Surrogate-model predictions

crystal, space group, case, theory, remark, result
monoclinic HfO2, P21/c, nearest-neighbour configuration of an extra Li atom between lattice sites and one Na atom in place of a host Hf atom, ML-predicted HSE06, shallow levels aren't counted, E(+2/+1) − E_VBM 0.31 eV
wurtzite AlN, -, nearest-neighbor pair of a Mn atom occupying an Al site and substitutional K on the Al sublattice, ML-estimated HSE06, shallow levels aren't counted, ε(+2/+1) above the valence band maximum 0.48 eV